Sr4AlGaCuAu (space group P2_1/m) by ML-DFT (r2SCAN) → plasma frequency 2.3 eV
Hf7ThO16 (space group P1) by ML-DFT (r2SCAN) (remark: without LO-TO splitting) → top zone-centre optical mode 748 1/cm
NaTaW2S6 (space group P63/mcm), temperature: 300 by ML-r2SCAN+rVV10 → κL (avg., isotopically pure, 300 K, r2SCAN-BTE) 14 W/m·K
CuIr3 (space group P-1) by ML-DFT (r2SCAN) → plasma frequency 5.2 eV
Tl4CdU3O12 (space group P1) by ML-DFT (r2SCAN) → CBM effective mass 28 m_0
CaMgCoF6 (space group P-31c) by ML-r2SCAN+U (remark: without LO-TO splitting) → top zone-centre optical mode 514 1/cm
CaCuSn3 (space group Cmmm), (131) surface by ML-DFT (r2SCAN) → γ_surf 0.6 J/m²
melt-quenched amorphous 24.7In2O3-36ZnO-30.7SnO2-8.7Ta2O5 (mol%) by ML-DFT (r2SCAN) (remark: a learned potential made the glass) → static dielectric constant 16